{"formula": "Mn4InBiTeO12", "sg": "Pmm2", "xc": "ML-r2SCAN+U", "energy gain of the FM state over the most stable alternative spin configuration [meV per magnetic atom]": -14}
{"formula": "GdTi2Ga", "sg": "Pnma", "xc": "ML-r2SCAN", "energy gain of the FM state over the most stable alternative spin configuration [meV per magnetic atom]": -2}
{"formula": "LuSc2AlFe2O8", "sg": "P-1", "xc": "ML-r2SCAN+U", "energy gain of the FM state over the most stable alternative spin configuration [meV per magnetic atom]": -23}
{"formula": "V3Sb2O12", "sg": "Pbcn", "xc": "ML-r2SCAN+U", "energy gain of the FM state over the most stable alternative spin configuration [meV per magnetic atom]": 0}
{"formula": "Ag8Ga7MoTe4Se12", "sg": "P1", "xc": "ML-r2SCAN", "energy gain of the FM state over the most stable alternative spin configuration [meV per magnetic atom]": -3}
{"formula": "VRuO2", "sg": "R-3m", "xc": "ML-r2SCAN", "energy gain of the FM state over the most stable alternative spin configuration [meV per magnetic atom]": -8}
{"formula": "Na2Ni9Ti3O16", "sg": "Cm", "xc": "ML-r2SCAN", "energy gain of the FM state over the most stable alternative spin configuration [meV per magnetic atom]": -72}
{"formula": "NiMnTa4O12", "sg": "P-1", "xc": "ML-r2SCAN+U", "energy gain of the FM state over the most stable alternative spin configuration [meV per magnetic atom]": -3}